# Values estimated by a neural network for possibly hypothetical materials (not calculations)

Calculations on triclinic C₃₀H₄₈O₂ (101) (P1̄) with ML-r2SCAN meta-GGA yield an IP of 5.04 eV.
With ML-r2SCAN+D4, we obtain for rhombohedral TiO₂ (0001) (R3̄m) an IP of 8.92 eV.
With ML-r2SCAN+rVV10, we obtain for monoclinic Cu₅GaO₄ (103) (P2₁/c) an IP of 5.11 eV.
With ML-r2SCAN meta-GGA, we obtain for the (310) surface of YIrMoO5N (Pna21) an IP of 5.19 eV.
With ML-r2SCAN meta-GGA, we obtain for monoclinic KTlYF₆ (101) (P2₁/c) an IP of 6.87 eV.
With ML-r2SCAN+U, we obtain for orthorhombic La₂TeO₄ (111) (Pbam) an IP of 4.09 eV.
With ML-r2SCAN+rVV10, we obtain for orthorhombic LiGe₂P₃ (100) (Imm2) an IP of 5.24 eV.
Calculations on orthorhombic CsO₂ (101) (Pnnm) with ML-r2SCAN meta-GGA yield an IP of 3.14 eV.
With ML-r2SCAN+rVV10, we obtain for orthorhombic Li₅InSe₄ (010) (Pmn2₁) an IP of 5.64 eV.
With ML-r2SCAN meta-GGA, we obtain for trigonal KCuPtS₃ (101̄0) (P3̄1m) an IP of 4.10 eV.
With ML-r2SCAN+rVV10, we obtain for monoclinic Ba₂ZnH₄ (201̄) (P2₁/m) an IP of 3.15 eV.
With ML-r2SCAN+rVV10, we obtain for orthorhombic BaGa₂Te₂S₂ (011) (Cccm) an IP of 5.92 eV.
Calculations on orthorhombic La₂ZnO₄ (100) (Cmce) with ML-r2SCAN+rVV10 yield an IP of 4.96 eV.
Calculations on rhombohedral K₂Sr₂Ti₂O₇ (112̄0) (R3m) with ML-r2SCAN meta-GGA yield an IP of 5.22 eV.
Calculations on the (-121) surface of La4Co3MnO12 (P-1) with ML-r2SCAN+U+rVV10 yield an IP of 5.48 eV.
Calculations on hexagonal Lu₃ScN₄ (0001) (P6₃/mmc) with ML-r2SCAN meta-GGA yield an IP of 3.79 eV.
With ML-r2SCAN meta-GGA, we obtain for tetragonal Ca₈Te₃SeSO₃ (110) (I4̄2d) an IP of 4.75 eV.
Calculations on orthorhombic K₃VO₄ (010) (Pmn2₁) with ML-r2SCAN meta-GGA yield an IP of 4.15 eV.
Calculations on rhombohedral MgTiO₃ (0001) (R3̄) with ML-r2SCAN+rVV10 yield an IP of 6.01 eV.
Calculations on monoclinic LaY₇O₁₂ (011) (C2/c) with ML-r2SCAN meta-GGA yield an IP of 5.55 eV.
Calculations on the (02-27) surface of YSbI6 (R3) with ML-r2SCAN+rVV10 yield an IP of 6.41 eV.
Calculations on triclinic C₉H₉N₅O (2̄12) (P1̄) with ML-r2SCAN+rVV10 yield an IP of 5.79 eV.
With ML-r2SCAN+rVV10, we obtain for the (101) facet of orthorhombic (SF₃)(BF₄) (Pnma) an IP of 9.07 eV.
With ML-r2SCAN meta-GGA, we obtain for the (101) facet of orthorhombic Mn(Se₂H₄)(SO₄) (Pccn) an IP of 5.19 eV.